Rough figures, taken from calculations and perturbed at random

Q: What does approximate HSE06 give for the V_O defect and La at a site normally held by Zr side by side in monoclinic ZrO2 (P21/c)?
A: The ε(+1/0) above the valence band maximum is 3.64 eV.

Q: What does approximate HSE06 give for a complex of C on the Si site and a C interstitial in diamond cubic Si?
A: The binding energy (Fermi level at mid-gap) is 1.57 eV.

Task: estimate the approximate HSE06 result for Ti replacing a Hf atom paired with a H atom at an interstitial site in Hf0.5Zr0.5O2 in hafnia's polar orthorhombic form, with Hf and Zr in alternate (001) planes.
Answer: transition level above valence band (-2/-3) 5.09 eV

Task: estimate the approximate HSE06 result for Y on the La sublattice directly beside one H atom in an interstitial position in hexagonal La2O3.
Answer: +1/-1 charge-state transition energy above the VBM 3.23 eV

Task: estimate the approximate r2SCAN result for interstitial Pt atoms with charge +2 in ZrSiO4 (zircon-type).
Answer: migration barrier (along [0 0 1]) 1.04 eV

Task: estimate the approximate HSE06 result for the Fe_Ga-Ge_Ga complex in monoclinic Ga2O3.
Answer: ε(+1/0) − E_V 3.16 eV

Q: What does approximate HSE06 give for Zr on Y's site next to a vacancy of O in bixbyite Y2O3?
A: The neutral complex dissociation energy is -0.25 eV.

Q: What does approximate HSE06 give for the nearest-neighbour pair of Ge at a site normally held by Si and the N monovacancy in β-Si3N4 (P63/m)?
A: The binding energy of the complex formed via Ge_Si(-2) + v_N(-1) → Ge_Si–v_N(-3) is 1.7 eV.

Q: What does approximate HSE06 give for one N atom in place of a host O atom next to the Si_Hf substitutional defect in m-HfO2 (remark: N_O–Si_Hf(+5) can rearrange into a lower defect)?
A: The energy gain upon N_O(+4) + Si_Hf(+1) → N_O–Si_Hf(+5) is 1.98 eV.

Q: What does approximate HSE06 give for Ca on Al's site next to Zr on Al's site in α-Al2O3?
A: The binding energy (positive if they attract) (Ca_Al(-1) + Zr_Al(0) → Ca_Al–Zr_Al(-1)) is 0.58 eV.

Task: estimate the approximate HSE06 result for the N_O substitutional defect directly beside substitutional Al on the Si site in α-quartz SiO2.
Answer: -1/-2 charge-state transition energy above the VBM 5.53 eV

Q: What does approximate HSE06 give for a Cl_C substitution next to an extra, interstitial O atom in 4H-SiC (P63mc)?
A: The position of the +1/0 level above the VBM is 2.99 eV.